Estimates, from a fitted model

# ML-estimated specific electrical resistance [μΩ cm]; ML-estimated volume per atom [Å³]
MnO2Pt = 10 11.76
yttrium cobalt phosphide YCoP2 = 71 16.19
Ge2Ni3S2 = 50 14.58
Bi3Ca2.4Tb1.6 intermetallic = 80 30.8
Tl2Cu3 intermetallic (P63/mmc) = 22 17.31
Y5Ho6 = 90 31.9
Rh3TbTe = 90 17.81
GdSi2 = 35 18.61
gadolinium lanthanum oxide Gd2LaO2 = 110 20.7
CuNb12 intermetallic = 22 17.59
Mn11Ge8 = 220 14.03
B2CTm = 40 10.54
EuZn4Ni2 intermetallic = 32 15.98
SrV intermetallic = 55 32.2
V4Cr2O = 77 12.05
manganese carbide Mn3C2 = 120 9.14
CeGa3Pt = 52 19.24
OsSi2Tm = 130 16.76
tantalum zinc arsenide TaZnAs = 240 16.30
Ir0.53Sn2.47 intermetallic (I4/mcm) = 49 22.9
Ge3W2 (C2/m) = 90 15.28
palladium nitride Pd3N (P6322) = 55 12.68
Sc6Mn23 intermetallic = 120 14.35
niobium manganese carbide Nb4MnC3 = 61 12.43
Ba2EuSn4Pd4In = 68 24.5
Mg2OZr4 = 62 19.22
Al6Fe6Yb = 110 14.11
scandium nickel arsenide Sc3Ni4As4 (I-42m) = 110 15.00
Li2Ce0.08Ca0.92Sn = 100 21.8
yttrium tantalum hydride YTa2H3 = 40 11.95
TePd4 (P-421c) = 61 15.99
Y(As3Pt)4 = 330 19.39